TaAsO4 in P-1, (010) surface, from the bulk band edges | ML-DFT (r2SCAN) | ionization energy 6.85 eV
Ta8Co2B11Sb7Pd in I4/mmm | ML-DFT (r2SCAN) | bulk modulus 82 GPa
Bi(0001)/Sr$_4$As$_2$O(001) | ML-r²SCAN+rVV10 with HSE06 band edges (remark: this method failed a lab check) | electron barrier 0.96 eV
Tl(0001) on ScPO$_4$(100) | ML-r²SCAN+rVV10 (remark: this method failed a lab check) | work of separation 0.39 J/m²
Al$_4$SnSiAs$_4$ in P3m1 | ML-DFT (r2SCAN) | mean lattice thermal conductivity with one isotope of each element at 300 K by the Boltzmann equation in r2SCAN 56 W/(m K)
CsAgScSeS2 in Cmcm | ML-r²SCAN+rVV10 | formation energy -1.28 eV per atom
ScRh6Ga5 in Cmmm | ML-DFT (r2SCAN) | bulk modulus 201 GPa
amorphous Zr0.9Sr0.1N1.9 on 4H-SiC | ML-r²SCAN with hybrid band edges (remark: a learned potential made the glass; this method failed a lab check) | electron barrier -0.71 eV
LaHf$_2$BiMo$_2$O$_{14}$ in P4/n, (100) surface plane | ML-r²SCAN+U+rVV10 | surface energy 0.86 J/m²
HfNi2Si2 on Ge(110) | ML-r²SCAN with HSE06 band edges (remark: this method failed a lab check) | electron barrier 0.55 eV
CoAsS(120)/AgInS$_2$(101) heterojunction | ML-r²SCAN+rVV10 with HSE06 band edges | valence offset (film less substrate) 0.04 eV
GaN/a-Sn$_{0.7}$Ga$_{0.3}$O$_{1.85}$ interface | ML-r²SCAN with hybrid band edges (remark: a learned potential made the glass; this method failed a lab check) | electron barrier -0.96 eV
Fe(110) on BeO(11$\bar{2}$0) | ML-r²SCAN+rVV10 with HSE06 band edges | electron barrier 4.96 eV
Pd$_2$CuAg$_3$ in P$\bar{1}$ | ML-DFT (r2SCAN) | plasma frequency 6.19 eV
Te$_{33.2}$Ti$_1$O$_{60.5}$N$_{5.3}$ glass | ML-hybrid DFT (HSE06) (remark: a learned potential made the glass) | estimated gap with tail states 3.06 eV
ZnRuTeO$_6$ in P4$_2$nm | ML-DFT (r2SCAN) | shear modulus 93 GPa
monolayer α-In$_2$Se$_3$ (tetrahedral In down) supported on Ni(111) | ML-r²SCAN+rVV10 with HSE06 band edges (remark: this method failed a lab check) | electron barrier 0.25 eV
Rb3GePSe7 in P-1, As on Se's site | ML-hybrid DFT (HSE06) (remark: further charges may be stable) | transition level above valence band (0/-1) 1.29 eV
Sc$_5$NbN$_4$ in C2/m, (001) surface plane | ML-DFT (r2SCAN) | work function 3.40 eV
Mo, dilute Ga solute | ML-DFT (r2SCAN) | heat of solution from its element -0.22 eV
Ba$_5$V$_3$O$_{12}$F apatite, point defect Y$_\text{Ba}$ | ML-r²SCAN with HSE06 band edges (remark: further charges may be stable) | transition level above valence band (+1/0) 4.61 eV
Ba$_2$ZnBi$_2$(010)/GeSb$_2$Te$_4$(0001) heterojunction | ML-r²SCAN+rVV10 with HSE06 band edges | valence offset (film less substrate) 0.71 eV
Li6Mg5Ag4C10O30 in R-3 | ML-DFT (r2SCAN) | hole mass 13.7 m_e
KTaO3/LaScO3 on SrTiO3(001) | an ML model of a dielectric-dependent hybrid+SOC (remark: this method failed a lab check) | electron barrier from the first layer into the second 2.69 eV